Estimates, from a fitted model

ML-estimated band gap [eV]
Ca₂BiSbS₆, 1.5
Na2SrSnO4, 4.0
Ba₅Ga₄Te₄S₇, 2.2
Rb₂HgS₅, 2.5
GaSe₂Cl, 2.1
Ag₂ZnGeTe₄, 0.80
BaMnSF, 2.0
Cr₂B₉O₂₂, 2.7
Zn0.29Mg0.71Ga2O4, 5.0
Mo₀.₆₉W₀.₃₁S₁.₄Se₀.₆, 1.8
SrLa₂Ag₄Te₉O₂₈, 3.1
SrSbTe3, 0.52
ZnS0.9Se0.1, 3.4
LiPbClO, 3.6
Ca2AlSbO6, 4.7
Rb₂O₀.₀₅S₀.₉₅ (Fm3̄m), 2.4
Cs₂Cd₂Te₃O₁₂, 2.8
Ga₀.₀₉₉₅In₀.₈₉₅₅Se₀.₉₉₅B₀.₀₁, 1.3
AgTbSe2, 1.7
Ag0.96Hg0.04InTe2, 0.9
CdCo₂H₆O₇, 2.5
InSiAgSe₄, 2.2
RbCd₄P₃, 1.1
Ca₃CuSnO₆, 2.4
Cu₂Sn₀.₃₅Si₀.₆₅S₃, 1.7
Cs2SiSe3 (C2/m), 2.9
colquiriite-type LiCaGaF₆, 10.3
Zr₀.₉₃Si₀.₀₇O₂, 5.5
TlGePbS₃ (Pmn2₁), 1.9
Ba₂CoMo₀.₅W₀.₅O₆ (Fm3̄m), 2.0
YbV₂Bi₀.₈La₀.₂O₈, 2.8
La3Si3O10Br, 6.3